Estimated by a model fitted to DFT

formula; theory; remark; W_sep [J/m2]
P63/mcm Zr5Si3(0001) on F-43m AlAs(111)B; estimated r²SCAN+rVV10; this method failed a lab check: work of separation; 2.62
CaO (001) (rock salt structure) with an Ag (111) overlayer; estimated r²SCAN+rVV10; this method failed a lab check: a work of adhesion's change between two substrates; 0.73
I4/mmm La2BiO2(103) on P-4m2 Si3Ge(110) [diamond structure (100)]; estimated r²SCAN+rVV10; this method failed a lab check: work of separation; 1.38
Fm-3m NdSb(100) on P4/mmm TiAlN2(001) [rock salt (100)]; estimated r²SCAN+rVV10; -; 1.27
Fm-3m Pt(110) on I41/a SrMoO4(001); estimated r²SCAN+rVV10; this method failed a lab check: work of separation; 1.01
TaB (111) (CrB structure) with a Rh (111) overlayer; estimated r²SCAN+rVV10; this method has passed no lab check, and failed one on pairs that react; 5.3
C-terminated Ti3AlC (001) (antiperovskite structure) with a Ca (111) overlayer; estimated r²SCAN+rVV10; this method has passed no lab check, and failed one on pairs that react; 1.63
YNi2 (110)/FeP2 (010) interface; estimated r²SCAN+rVV10; this method failed a lab check: work of separation; 3.46
HfTe3 (001)/PtSb (10-10) interface; estimated r²SCAN+rVV10; -; 0.39
LaSb (100)/Mg2NF (001) interface; estimated r²SCAN+rVV10; this method failed a lab check: work of separation; 0.7
YMg (110)/SiC (110) [F-43m] interface; estimated r²SCAN+rVV10; this method failed a lab check: work of separation; 3.23
Fm-3m Pd(111) on Fddd BaAu2P4(001); estimated r²SCAN+rVV10; this method failed a lab check: work of separation; 2.88
MgF2 (100)/NiBr2 (0001) interface; estimated r²SCAN+rVV10; -; 0.21
Ti3AlN (111)/Mo (111) interface; estimated r²SCAN+rVV10; -; 4.43
Hf3Ge (110)/AlN (11-20) interface; estimated r²SCAN+rVV10; this method failed a lab check: work of separation; 3.4
BeS (110)/InGaAs2 (100) [zincblende (110)] interface; estimated r²SCAN+rVV10; -; 0.25